Estimated by a model fitted to DFT

Task: estimate the ML-estimated r2SCAN+rVV10 result for the NdZn(111) [Pm-3m]/La₂O₃(0001) [P-3m1] interface (remark: this method failed a lab check: work of separation).
Answer: work of separation 1.31 J/m²

Task: estimate the ML-estimated r2SCAN+rVV10 result for the Mg(0001) [P6₃/mmc]/CaTiO₃(010) [Pnma] interface (remark: this method failed a lab check: work of separation).
Answer: work of separation 1.18 J/m²

Q: What does ML-estimated r2SCAN+rVV10 give for an Os(0001)/rock salt-type CaO(110) stack (remark: this method failed a lab check: a work of adhesion's change between two substrates)?
A: The work of separation is 1.55 J/m².

Q: What does ML-estimated r2SCAN+rVV10 give for the NiSi(001) [Pnma]/SrAl₄O₇(110) [C2/c] interface (remark: this method failed a lab check: work of separation)?
A: The work of separation is 1.85 J/m².